Machine-learning estimates, not calculations

| Formula | Space group | System | Functional | Result |
|---|---|---|---|---|
| ZnTe | F-43m | interstitial Co atom immediately neighbouring the Zr-on-Zn substitution | estimated HSE06 | binding energy associated with Zr_Zn(+2) + Co_i(+1) → Zr_Zn–Co_i(+3) -0.58 eV |
| tetragonal SrTiO3 | - | C on Sr's site next to Ni on Sr's site | ML-HSE06 | fixed-charge binding energy for C_Sr(0) + Ni_Sr(-1) → C_Sr–Ni_Sr(-1) 0.49 eV |
| SiC | - | Ti(i)^+1, 4H | estimated r2SCAN | migration barrier 2.81 eV |
| monoclinic HfO2 | - | Ag on Hf's site next to Mo on Hf's site | ML-HSE06 | charge-conserving binding energy for Ag_Hf(-3) + Mo_Hf(+2) → Ag_Hf–Mo_Hf(-1) 1.71 eV |